- CaPd₄Se₈ in R3̄m: ML-r2SCAN+rVV10 reflectivity (550 nm) 49.3 %